Surrogate-model predictions for known or invented materials (not simulated directly).

| formula | space group | case | method | γ_surf [J/m²] |
|---|---|---|---|---|
| Rb2NdTa3Sb2O13 | R3m, No. 160 | (0001) facet | ML-r2SCAN | 0.47 |
| Zn2TaMoO6 | P21/c, No. 14 | (010) facet | ML-r2SCAN | 1.36 |
| Ba2HgCdSe4 | I-42m | (001) surface | ML-r2SCAN+rVV10 | 0.55 |
| Ga2CO | P63/mmc | (10-10) surface | ML-r2SCAN | 1.25 |